# Approximate values from a learned model for possibly hypothetical materials (not first-principles results)

When Na4Sc3NpS8 (space group R-3m) is calculated with ML-r2SCAN meta-GGA, the electron mass parallel to the c-axis is 1.21 mₑ.

We ran ML-r²SCAN+U on NiTlSbO<sub>4</sub> (space group R-3, #148) and found that its electron mass parallel to the c-axis is 1.92 mₑ.